Estimates, from a fitted model

For each compound: ML-estimated formation energy [eV/atom]; ML-estimated melting point T_m [K]; ML-estimated volume per atom [Å³]; ML-estimated bulk modulus [GPa]
CuH2C is 0.07 530 9.0 30.5
K1 O2 Tm1 is -3.1 2209 15.6 88
NaBr3O8 is -0.29 504 15.3 21.8
MgH4SeO6 (C2/c) is -1.4 655 10.1 35.2
Pr1 Tb1 is -0.07 1298 33 35.0
Br9 Ce1 Pd3 is -1.0 691 29 17.6
Br6 Cs3 Ga1 is -1.8 756 39 11.8
H6 Re1 Tl2 is 0.12 555 13.0 24.6
Tl1 V1 is 0.17 1291 18.9 90
O4 Pb2 Pd1 is -1.0 1138 15.1 78
Lu1 O6 Sn1 V1 is -2.7 1640 12.1 150
Li6 Se4 Zn1 is -1.3 1354 18.7 39.0
H2 O2 Sr1 is -2.0 1016 12.0 31.8
Cu1 O4 Si1 is -1.8 1021 12.6 39.3
Cd13 Co1 is 0.02 625 21 59
Au1 Na3 Se2 is -1.0 985 26 24.2
Cd1 Cu2 Se4 Sr1 is -0.8 1076 23 50
P2SO6 is -1.9 526 13.9 21.0
Br3 Cl3 Ga1 Gd1 is -1.8 637 31 16.9
LuMo6O8 is -2.0 1848 12.0 176
Li5 S3 is -1.5 1505 15.9 40.5
Pb3 Sc1 is -0.33 947 27 52
Ni2 Si1 Ti1 is -0.66 1796 12.1 181
Ag3 Tl2 is 0.03 696 21 59
Pd1 Sn2 Tm3 is -0.9 1772 24 82
B4 Gd3 Sn13 is -0.32 1114 22 72
cubic Gd1 Pb1 (Fm-3m) is -0.70 1677 29 55
Ge1 Ti3 is -0.48 1851 16.3 119
rhombohedral I3 Sc1 (R-3) is -1.4 1020 38 14.0
In1 Sb2 is -0.09 670 29 41.0
As4 Si3 is -0.12 1142 22 52
P2 Y1 is -1.2 1713 20 82